Task: estimate the ML-DD-RSH-CAM result for a P dopant on a S site (P<sub>S</sub>) in Mg<sub>3</sub>Se<sub>2</sub>S in Cc (remark: further charges may be stable).
Answer: charge-state transition level (0/-1) referenced to the VBM 2.18 eV

Q: What does ML-HSE give for Ta vacancy in NaTaS2 in P-6m2 (remark: further charges may be stable)?
A: The charge-state transition level (0/-1) referenced to the VBM is 0.38 eV.

Task: estimate the ML-DD-RSH-CAM result for Cu on Cd's site in Cu2CdSiSe4 in Pmn21 (remark: further charges may be stable).
Answer: charge-state transition level (0/-1) referenced to the VBM 0.57 eV

Task: estimate the ML-DD-RSH-CAM result for K on Ba's site in Ba2SSe in I-42d (remark: further charges may be stable).
Answer: charge-state transition level (0/-1) referenced to the VBM 0.84 eV